Estimated by a model fitted to DFT

SrNb4O6(001)/NbTe4(100) interface | estimated r2SCAN+rVV10 | work of separation 1.18 J/m²
tetragonal YSi2(001)/LaSF(101) interface | estimated r2SCAN+rVV10 (remark: this method failed a lab check: work of separation) | work of separation 1 J/m²